Properties predicted by machine learning for known or invented materials

crystal	space group	method	result
YRuGa2	P21/m	ML-r2SCAN meta-GGA	ε2 at 633 nm 20.3
Ca4Ga2As3AuS7	R-3	ML-r2SCAN+rVV10	DFT+SOC formation energy -1.32 eV atom⁻¹
Fr2HgPdCl6	I4/mmm	ML-r2SCAN+rVV10 shifted to the HSE06 gap	zero-frequency electronic birefringence Δn(0) 0.32
Li4Tl8In3Sb3O18	C2/c	ML-r2SCAN shifted to the HSE06 gap	refractive index in the long-wavelength limit 2.30